ML estimates (not simulated directly)

compound & space group & method & maximum local moment m$_{max}$ [Bohr magnetons] \\
\hline
intermetallic Ti$_{63}$Ru & Fmm2, No. 42 & ML-r²SCAN & 0.7 \\
K2LiNp2(SH)S3 & Aem2 & ML-r²SCAN & 3.5 \\